Values estimated by a neural network for possibly hypothetical materials (not first-principles results).

With ML-HSE06 + SOC, we obtain for the GaSb/Al0.75Ga0.25Sb interface, pseudomorphic on GaP(001) (remark: this method failed a lab check) an electron barrier from GaSb into Al0.75Ga0.25Sb of -0.25 eV.
With ML-HSE06 + SOC, we obtain for InAs/In0.1875Al0.5Ga0.3125As0.4375P0.5625 on In0.375Al0.625As(001) (remark: this method failed a lab check) an electron barrier from InAs into In0.1875Al0.5Ga0.3125As0.4375P0.5625 of 0.81 eV.
With ML-HSE06 + SOC, we obtain for the Si0.71875Ge0.28125/Si0.40625Ge0.59375 interface, pseudomorphic on Si0.75Ge0.25(001) (remark: this method failed a lab check) an electron barrier from Si0.71875Ge0.28125 into Si0.40625Ge0.59375 of 0.15 eV.
Calculations on the Ge/Si0.46875Ge0.40625Sn0.125 interface, pseudomorphic on Si0.875Ge0.125(001) with ML-HSE06 + SOC (remark: this method failed a lab check) yield an electron barrier from Ge into Si0.46875Ge0.40625Sn0.125 of -0.28 eV.
Calculations on the In0.25Ga0.75As/Si interface, pseudomorphic on Si(110) with ML-HSE06 + SOC (remark: this method failed a lab check) yield an electron barrier from In0.25Ga0.75As into Si of -0.07 eV.
With ML-HSE06 + SOC, we obtain for the Al0.0625Ga0.9375Sb/GaAs0.6875Sb0.3125 interface, pseudomorphic on InP(001) (remark: this method failed a lab check) an electron barrier from Al0.0625Ga0.9375Sb into GaAs0.6875Sb0.3125 of -0.55 eV.
With ML-HSE06 + SOC, we obtain for the In0.75Ga0.25As0.8125Sb0.1875/In0.6875Ga0.3125P interface, pseudomorphic on InP(110) (remark: this method failed a lab check) an electron barrier from In0.75Ga0.25As0.8125Sb0.1875 into In0.6875Ga0.3125P of 0.25 eV.
Calculations on the GaAs0.6875P0.1875Sb0.125/Al0.9375Ga0.0625As0.9375Sb0.0625 interface, pseudomorphic on GaAs(001) with ML-HSE06 + SOC (remark: this method failed a lab check) yield an electron barrier from GaAs0.6875P0.1875Sb0.125 into Al0.9375Ga0.0625As0.9375Sb0.0625 of 0.01 eV.
Calculations on In0.8125Ga0.1875P/ZnSe0.5Te0.5 on ZnTe(001) with ML-HSE06 + SOC (remark: this method failed a lab check) yield an electron barrier from In0.8125Ga0.1875P into ZnSe0.5Te0.5 of 0.62 eV.
Calculations on the In0.8125Ga0.1875P/GaP0.25Sb0.75 interface, pseudomorphic on GaAs(110) with ML-HSE06 + SOC (remark: this method failed a lab check) yield an electron barrier from In0.8125Ga0.1875P into GaP0.25Sb0.75 of 0.07 eV.
With ML-HSE06 + SOC, we obtain for In/In0.3125Al0.6875As0.25P0.75 on In0.3125Ga0.6875As(001) (remark: this method failed a lab check) an electron barrier from In into In0.3125Al0.6875As0.25P0.75 of 0.25 eV.
Calculations on the In0.125Ga0.875As0.125Sb0.875/GaAs0.3125Sb0.6875 interface, pseudomorphic on GaAs(001) with ML-HSE06 + SOC (remark: this method failed a lab check) yield an electron barrier from In0.125Ga0.875As0.125Sb0.875 into GaAs0.3125Sb0.6875 of 0.10 eV.